Approximate values from a learned model for materials that may not exist:

We ran ML-DFT (r2SCAN) on Ti2Fe2Ni2GaZn (space group P-4m2) and found that its incompressibility is 152 GPa.

We ran ML-r²SCAN+U on Be$_{3}$Mn$_{4}$O$_{12}$SeSi$_{3}$ (space group P$\bar{4}$3n, #218) and found that its average electron effective mass is 0.5 m_0.

We ran ML-r²SCAN+rVV10 on amorphous GeSiSe (atomic ratio Ge:Si:Se = 32:18:50) (remark: a learned potential made the glass) and found that its ΔE$_{form}$ is -0.2 eV per atom.

We ran ML-r²SCAN with HSE06 band edges on the Mg$_{Ru}$ defect in Al$_{2}$Ru$_{3}$Si$_{3}$ (space group P$\bar{1}$, #2) (optimal growth conditions for forming the defect) (remark: further charges may be stable) and found that its formation energy (E$_{F}$ = E$_{g}$/2) is 2.6 eV.